- LaYHfGa3O11 in C2/c: ML-r²SCAN shifted to the HSE06 gap birefringence (λ = 589 nm) 0.37
- La(SO4)(OH) in P2_1/c: ML-r²SCAN predicted dE_g/d ln V -3.81 eV
- SiRuSe in P2_1/c, sulfur replacing selenium (S_Se), in the growth regime where the defect forms most readily: ML-r²SCAN with HSE06 band edges (remark: further charges may be stable) charge-state 0 formation energy (EF at the VB maximum) 0.17 eV
- Ce6BiO12 in R-3: ML-r²SCAN spin polarization at the Fermi level 100 %